README: all listed values are machine-learned estimates of what the stated method would give and should not be cited as calculations or measurements. Some random noise has been added.

ML-predicted HSE puts the pairing energy for neutral pair from neutral constituents (energy released on pairing) for a pair made of substitutional As on the O site and vanadium in an interstitial position in HfSiO4 (I4_1/amd, tetragonal) at 5.2 eV.
ML-predicted HSE predicts the binding energy (energy released when two neutral defects form a neutral pair) for one As atom in place of a host S atom in the first coordination shell of In on the Mo sublattice in MoS2 monolayer to be 0.9 eV.
Result for an interstitial chlorine atom neighboring a germanium substitutional in diamond (C), ML-predicted HSE level, binding energy (positive if they attract) (between neutral defects): 1.5 eV.
ML-predicted HSE binding energy (positive if they attract) (between neutral defects) for the $\mathrm{N_{O}}$–$\mathrm{Mn_{i}}$ complex in cubic yttrium oxide: 4.5 eV.
The ML-predicted HSE prediction for the complex binding energy (neutral defects, positive = bound) of Ca on In's site next to Re on In's site in zinc-blende InP (F-43m) is 0.8 eV.
Using ML-predicted HSE, we find that the neutral-pair binding energy (positive when the pair is more stable than its separate neutral parts) for a defect pair in WS2 monolayer with F on the S sublattice next to the Ga_W substitutional defect is 2.7 eV.
Based on ML-predicted HSE, the E_bind (positive means attraction) for neutral defects for the complex formed by a S interstitial defect and a Zn-site vacancy (S_i–V_Zn) in ZnTe is estimated at about 2.1 eV.
Result for a Ti_i-W_i pair in 2H-WS2 (P63/mmc), ML-predicted HSE level, binding energy of the complex for neutral pair from neutral constituents (positive if bound): 0.9 eV.
The predicted complex binding energy (sum of the two neutral formation energies minus that of the neutral pair) for an extra B atom on the monolayer and a single Ni atom replacing W on neighbouring sites in WSe2 monolayer, using ML-predicted HSE, is 2.8 eV.
When Sr on Ga's site next to interstitial B in zinc-blende GaP (F-43m) is treated with ML-predicted HSE, the binding energy (positive if they attract) (between neutral defects) is 2.5 eV.
With the ML-predicted HSE functional, the pair binding energy for neutral defects (> 0 is attractive) for a pair made of Ta incorporated on the N sublattice and Y incorporated on the N sublattice in N$_2$OSi$_2$ (No. 36) works out to 0.69 eV.
Next is a Mn–S defect pair (Mn_i–S_O) in cuprite cuprous oxide, where ML-predicted HSE puts the pair binding energy for neutral defects (energy cost of separating the pair) at about 0.2 eV.
ML-predicted HSE predicts the binding energy (positive if they attract) (between neutral defects) for a defect pair of interstitial Li and interstitial Pd (Li_i–Pd_i) in rutile tin(IV) oxide (P42/mnm, #136) to be 0.4 eV.
Note on S on P's site next to interstitial B in zinc-blende GaP (F-43m): pair binding energy (energy released on pairing) for neutral defects with ML-predicted HSE is 0.8 eV.
